These calculated values have been blurred a little, so none is exact

monoclinic zirconia (space group P21/c), F interstitial paired with C at the O position by approximate HSE06 hybrid DFT (remark: C_O–F_i(+4) can rearrange into a lower defect; C_O–F_i can rearrange into a lower defect; C_O(+6) may not be converged; F_i(+1) can rearrange into a lower defect; F_i can rearrange into a lower defect) → E_bind for Fermi level at the host's own trapped hole's level (positive = bound) -1.86 eV
zincite (zinc oxide), Li at the Zn position paired with Li at the Zn position by approximate HSE06 hybrid DFT → trap level Et − Ev (-/2-) 0.81 eV
magnesium oxide (space group Fm-3m), diffusion of interstitial Ni, rock-salt, q=+2, unpaired electrons: 2 by approximate r2SCAN meta-GGA → migration energy (Em) for three-dimensional transport 0.64 eV
diamond-cubic germanium (space group Fd-3m), substitutional In dopant paired with a substitutional In dopant by approximate HSE06 hybrid DFT → trap level Et − Ev (0/-) 0.65 eV
MoS2 (space group P63/mmc), Cu migration by the interstitial mechanism, bulk 2H, charge +1 by approximate HSE06 hybrid DFT → E_mig within the (0 0 1) plane 0.56 eV
diamond cubic silicon, substitutional P dopant paired with a substitutional P dopant by approximate HSE06 hybrid DFT → E_bind for neutral defects (positive = bound) 0.33 eV
germanium dioxide (space group P42/mnm), diffusion of interstitial Mn, rutile, q=+1, unpaired electrons: 4 by approximate HSE06 hybrid DFT (remark: At the lowest form or the saddle a carrier is only weakly bound, and spreads over much of the supercell) → migration energy along [0 0 1] 1.54 eV
HZO (space group Pc), La at the Hf position paired with F at the O position, ordered alloy structure by approximate HSE06 hybrid DFT (remark: the host may rearrange around F_O–La_Hf(+2)) → trap level Et − Ev (2+/+) 0.57 eV
α-quartz silica, S at the O position paired with Hf at the Si position by approximate HSE06 hybrid DFT (remark: the host may rearrange around Hf_Si–S_O(+2)) → trap level Et − Ev (2+/+) 1.17 eV
wurtzite aluminum nitride, Ge at the Al position paired with B at the Al position by approximate HSE06 hybrid DFT → trap level Et − Ev (+/-) 4.19 eV
β-Si3N4 (space group P63/m), C on Si's site next to Ge on Si's site by approximate HSE06 hybrid DFT (remark: the host may rearrange around C_Si–Ge_Si(-4); some electrons of C_Si–Ge_Si(-4) may be the host's own; C_Si–Ge_Si(-4) may not be converged) → E_bind for C_Si (q = -2) + Ge_Si (q = -2) ⇌ (C_Si-Ge_Si) (q = -4) (positive = bound) -0.35 eV
h-boron nitride (space group P63/mmc), N-on-B antisite paired with a B-on-N antisite by approximate HSE06 hybrid DFT → E_bind for B_N (q = 0) + N_B (q = 0) ⇌ (B_N-N_B) (q = 0) (positive = bound) 7.03 eV